ML estimates for possibly hypothetical materials (not first-principles results):

compound  symmetry  method  remark  highest Γ-point phonon frequency [cm-1]
CsSrCa3AsO6  Ama2  ML-r²SCAN  without LO-TO splitting  678
TlPa₂P₂H₇O₁₃  P1  ML-r²SCAN  without LO-TO splitting  3418